Neural-network predictions for known or invented materials (not calculations).

When two-layer AgTe2Br is calculated with ML-r²SCAN+rVV10 (remark: this method failed a lab check), the separation energy per unit area is 0.34 J m-2.
When two-layer Ni(OH)2 is calculated with ML-r²SCAN+rVV10 (remark: this method failed a lab check), the separation energy per unit area is 0.64 J m-2.
We ran ML-r²SCAN+rVV10 on bilayer TaSe2Cl2 (remark: this method failed a lab check) and found that its separation energy per unit area is 0.23 J m-2.
When two-layer TaS2Cl2 is calculated with ML-r²SCAN+rVV10 (remark: this method failed a lab check), the separation energy per unit area is 0.23 J m-2.
We ran ML-r²SCAN+rVV10 on two-layer NiTe (remark: this method failed a lab check) and found that its separation energy per unit area is 0.61 J m-2.
When two-layer Th3Se2 is calculated with ML-r²SCAN+rVV10 (remark: this method failed a lab check), the separation energy per unit area is 0.41 J m-2.
We ran ML-r²SCAN+rVV10 on bilayer LaOI (remark: this method failed a lab check) and found that its separation energy per unit area is 0.26 J m-2.
We ran ML-r²SCAN+rVV10 on two-layer LuAgP2Se6 (remark: this method failed a lab check) and found that its separation energy per unit area is 0.26 J m-2.
We ran ML-r²SCAN+rVV10 on two-layer ThS2I2 (remark: this method failed a lab check) and found that its separation energy per unit area is 0.21 J m-2.
When bilayer CaBr2(H2O)2 is calculated with ML-r²SCAN+rVV10 (remark: this method failed a lab check), the separation energy per unit area is 0.37 J m-2.
We ran ML-r²SCAN+rVV10 on two-layer Pd3Sn2Cl2 (remark: this method failed a lab check) and found that its separation energy per unit area is 0.42 J m-2.
We ran ML-r²SCAN+rVV10 on two-layer TaOsSe4 (remark: this method failed a lab check) and found that its separation energy per unit area is 0.36 J m-2.
When two-layer Sr2CoO2Cl2 is calculated with ML-r²SCAN+rVV10 (remark: this method failed a lab check), the separation energy per unit area is 0.37 J m-2.
We ran ML-r²SCAN+rVV10 on two-layer FeAsS4 (remark: this method failed a lab check) and found that its separation energy per unit area is 0.25 J m-2.
When bilayer HfNI (space group 59) is calculated with ML-r²SCAN+rVV10 (remark: this method failed a lab check), the separation energy per unit area is 0.28 J m-2.
When bilayer SnAs2S6 is calculated with ML-r²SCAN+rVV10 (remark: this method failed a lab check), the separation energy per unit area is 0.25 J m-2.
When two-layer MoZnTeO6 is calculated with ML-r²SCAN+rVV10 (remark: this method failed a lab check), the separation energy per unit area is 0.54 J m-2.
We ran ML-r²SCAN+rVV10 on bilayer ZrTeS (remark: this method failed a lab check) and found that its separation energy per unit area is 0.28 J m-2.
We ran ML-r²SCAN+rVV10 on two-layer CSiTe (remark: this method failed a lab check) and found that its separation energy per unit area is 0.33 J m-2.
When two-layer ScPS4 is calculated with ML-r²SCAN+rVV10 (remark: this method failed a lab check), the separation energy per unit area is 0.23 J m-2.
We ran ML-r²SCAN+rVV10 on two-layer Ta2S6I (remark: this method failed a lab check) and found that its separation energy per unit area is 0.28 J m-2.
We ran ML-r²SCAN+rVV10 on two-layer NaPH2O2 (remark: this method failed a lab check) and found that its separation energy per unit area is 0.18 J m-2.
We ran ML-r²SCAN+rVV10 on two-layer Ta3NiSe6 (remark: this method failed a lab check) and found that its separation energy per unit area is 0.37 J m-2.